Estimates, from a fitted model

# ML-estimated ionization energy [eV]; ML-estimated mean atomic volume [Å³]; ML-estimated bandgap [eV]
Dy$_{0.02}$Lu$_{0.98}$N 4.0 13.48 1.7
P-6m2 AlSe 5.9 24.4 2.3
I$_{2}$SnY$_{2}$ 4.6 35.3 0.48
Li3PrSb2 4.3 22.2 0.53
Li$_{6}$Pd$_{2}$S$_{4}$Te$_{3}$ 5.0 19.93 1.0
Au$_{4}$In$_{4}$S$_{9}$ 6.3 22.9 1.8
Fe$_{8}$Nd$_{6}$O$_{21}$ 6.2 12.03 1.9
CH5N2GeBr3 6.5 16.69 3.0
NiO$_{3}$P 7.6 10.91 4.1
Ca$_{0.98}$La$_{0.02}$RuO$_{3}$ 5.3 11.34 0.51
Cl$_{3}$H$_{5}$N$_{2}$SnSr 6.4 16.26 3.6
SeH$_{6}$OCsBr$_{0.12}$Cl$_{2.88}$ 6.8 18.33 4.6
selenium dichloride 7.3 28.8 2.7
InH$_{5}$CI$_{3}$N$_{2}$ 5.7 20.5 2.1
Cl$_{6}$PtTe$_{2}$ 6.7 27.3 1.7
Br$_{3}$CaH$_{5}$N$_{2}$Pb 6.3 17.79 3.3
SSeSn$_{2}$ 4.9 25.4 1.0
Ba$_{5}$O$_{15}$Ti$_{2}$Zr$_{3}$ 6.4 13.91 3.4
CsK$_{2}$P (Fm$\bar{3}$m, cubic) 1.8 34.4 1.2
ZrS$_{0.15}$Se$_{1.85}$ 6.2 24.8 1.1
SnS3Br 6.5 26.4 2.1
Zn$_{0.63}$Sn$_{1.37}$N$_{2}$ 5.5 13.43 1.4
Cu$_{1.69}$Li$_{0.31}$SnS$_{3}$ 5.5 20.1 1.1
AsNiS$_{3}$ 6.2 18.82 1.3